Estimated by a model fitted to DFT

According to surrogate r2SCAN+rVV10, Pm-3m TmIn$_3$ (100) grown on Pnma NiGe (001) has a work of separation of 2.2 J m-2.
At the surrogate r2SCAN+rVV10 level, Tl(0001) on LaGaO3(100) (orthorhombic perovskite structure) (remark: this method failed a lab check: a work of adhesion's change between two substrates) shows a work of separation of 0.62 J m-2.
According to surrogate r2SCAN+rVV10, CoAl (110) in contact with CrB-type TaB (101) (remark: this method has passed no lab check, and failed one on pairs that react) has a work of separation of 3.86 J m-2.
At the surrogate r2SCAN+rVV10 level, I4/mmm Pr$_2$O$_2$Te (103) grown on P-4m2 CdZnTe$_2$ (112) [zincblende (110)] shows a work of separation of 0.57 J m-2.
At the surrogate r2SCAN+rVV10 level, Ti (0001) in contact with calcium hexaboride-type LaB$_6$ (111) (remark: this method has passed no lab check, and failed one on pairs that react) shows a work of separation of 3.51 J m-2.
At the surrogate r2SCAN+rVV10 level, P6$_3$/mmc Er (10-10) grown on Fm-3m CaS (100) (remark: this method failed a lab check: work of separation) shows a work of separation of 0.92 J m-2.
According to surrogate r2SCAN+rVV10, Fm-3m BaO (100) grown on F-43m AlSb (100) has a work of separation of 1.08 J m-2.
According to surrogate r2SCAN+rVV10, Ru(0001) on CeO2(111) (fluorite structure) (remark: this method failed a lab check: a work of adhesion's change between two substrates) has a work of separation of 1.76 J m-2.
According to surrogate r2SCAN+rVV10, P6$_3$/mmc Co (10-10) grown on P6$_3$/mmc Ti$_2$InN (0001) has a work of separation of 4.92 J m-2.
According to surrogate r2SCAN+rVV10, P-3m1 SiTe$_2$ (0001) grown on I4$_1$/amd Sn (110) has a work of separation of 0.48 J m-2.
At the surrogate r2SCAN+rVV10 level, P6/mmm NbB2(0001) on Pnma YAlO3(001) (remark: this method failed a lab check: work of separation) shows a work of separation of 2.21 J m-2.
At the surrogate r2SCAN+rVV10 level, Fm-3m YB12(110) on I4/mcm CoSn2(101) shows a work of separation of 2.25 J m-2.